Surrogate-model predictions

When a nearest-neighbor pair of a Fe atom at an interstitial site and Lu in place of one Al atom in alpha-Al2O3 is calculated with ML-predicted HSE06 (remark: shallow levels aren't counted), the transition level for +1/0 relative to the VBM is 4.88 eV.